Neural-network predictions for materials that may not exist

formula; symmetry; method; surface energy [J/m2]
Ti4Zr3 (10-11); P6_3/m, hexagonal; ML-r²SCAN; 1.88